Within ML-r²SCAN+rVV10 with HSE06 band edges, lithium hydride (100) (Fm-3m)/strontium orthovanadate (0001) (R-3m) is found to have a valence band step from Sr3V2O8 to LiH of 2.38 eV.

Within ML-r²SCAN+rVV10 with HSE06 band edges, P63mc AlN(10-10) on P42/mnm MnF2(100) is found to have a valence band step from MnF2 to AlN of -0.21 eV.

Within ML-r²SCAN+rVV10 with HSE06 band edges, I41/amd TaBO4(100) on P4mm PbTiO3(210) is found to have a valence band step from PbTiO3 to TaBO4 of -1.31 eV.

P-62m CaAgAs(10-10) on Fm-3m CdF2(111) was studied in ML-r²SCAN+rVV10 with HSE06 band edges, where its valence band step from CdF2 to CaAgAs equals 5.29 eV.

Within ML-r²SCAN+rVV10 with HSE06 band edges, platinum disulfide (0001) (P-3m1)/SiGe2Sb4(111) (Pn-3m) is found to have a valence band step from SiGe2Sb4 to PtS2 of -0.60 eV.

Within ML-r²SCAN+rVV10 with HSE06 band edges, Cmcm InI(001) on F-43m GaN(110) is found to have a valence band step from GaN to InI of 1.52 eV.

Within ML-r²SCAN+rVV10 with HSE06 band edges, zinc tin arsenide (101) (I-42d)/carbon(111) (Fd-3m) is found to have a valence band step from C to ZnSnAs2 of 1.10 eV.

Within ML-r²SCAN+rVV10 with HSE06 band edges, neodymium nitride (100) (Fm-3m)/strontium carbonate (001) (Pnma) (remark: 4f levels left out) is found to have a valence band step from SrCO3 to NdN of 3.79 eV.

Within ML-r²SCAN+rVV10 with HSE06 band edges, Mg2PN3(100) (Cmc2_1)/Ca3BN3(110) (P4/mmm) is found to have a valence band step from Ca3BN3 to Mg2PN3 of -1.02 eV.

P42/nmc ZrO2(101) on P21/c TaON(11-1) was studied in ML-r²SCAN+rVV10 with HSE06 band edges, where its valence band step from TaON to ZrO2 equals -1.52 eV.

P2/c ScNbO4(110) on Pmc21 ScAlN2(010) [wurtzite (10-10)], fit 2 was studied in ML-r²SCAN+rVV10 with HSE06 band edges, where its valence band step from ScAlN2 to ScNbO4 equals -2.16 eV.

magnesium stannide (110) (Fm-3m)/tellurium trioxide (0001) (R-3c) was studied in ML-r²SCAN+rVV10 with HSE06 band edges, where its valence band step from TeO3 to Mg2Sn equals 3.41 eV.

P-3m1 PtS2(0001) on Cmcm InVO4(011), fit 2 was studied in ML-r²SCAN+rVV10 with HSE06 band edges, where its valence band step from InVO4 to PtS2 equals 2.82 eV.

Within ML-r²SCAN+rVV10 with HSE06 band edges, tin telluride (100) (Fm-3m)/KHoS2(0001) (R-3m) (remark: 4f levels left out) is found to have a valence band step from KHoS2 to SnTe of -0.07 eV.

Cu2MgSiSe4(110) (Pmn2_1)/cuprous chromite (1-102) (R-3m) was studied in ML-r²SCAN+rVV10 with HSE06 band edges, where its valence band step from CuCrO2 to Cu2MgSiSe4 equals 0.61 eV.

Within ML-r²SCAN+rVV10 with HSE06 band edges, rubidium fluoride (100) (Fm-3m)/ruthenium monosilicide (110) (P2_13) is found to have a valence band step from RuSi to RbF of -4.53 eV.

Ba2ZrO4(110) (I4/mmm)/Al5C3N(0001) (P6_3/mmc) was studied in ML-r²SCAN+rVV10 with HSE06 band edges, where its valence band step from Al5C3N to Ba2ZrO4 equals -2.21 eV.

samarium oxysulfide (0001) (P-3m1)/SrN2O6(100) (Pa-3) was studied in ML-r²SCAN+rVV10 with HSE06 band edges (remark: 4f levels left out), where its valence band step from SrN2O6 to Sm2O2S equals 3.14 eV.

Within ML-r²SCAN+rVV10 with HSE06 band edges, strontium oxide (100) (Fm-3m)/SiGe(110) (F-43m) is found to have a valence band step from SiGe to SrO of -2.41 eV.

copper aluminum oxide (11-20) (P6_3/mmc)/indium fluoride (01-12) (R-3c) was studied in ML-r²SCAN+rVV10 with HSE06 band edges, where its valence band step from InF3 to CuAlO2 equals 4.87 eV.

Within ML-r²SCAN+rVV10 with HSE06 band edges, Ag3PSe4(010) (Pmn2_1)/Te2SO7(010) (Pmn2_1) is found to have a valence band step from Te2SO7 to Ag3PSe4 of 3.53 eV.

calcium oxide (100) (Fm-3m)/RbHoS2(0001) (R-3m) was studied in ML-r²SCAN+rVV10 with HSE06 band edges (remark: 4f levels left out), where its valence band step from RbHoS2 to CaO equals -2.97 eV.

Within ML-r²SCAN+rVV10 with HSE06 band edges, barium titanate (210) (P4mm)/KNdTe2(10-14) (R-3m) (remark: 4f levels left out) is found to have a valence band step from KNdTe2 to BaTiO3 of -2.51 eV.

magnesium germanium nitride (010) (Pna2_1)/MgAl2Se4(0001) (R-3m) was studied in ML-r²SCAN+rVV10 with HSE06 band edges, where its valence band step from MgAl2Se4 to MgGeN2 equals -0.93 eV.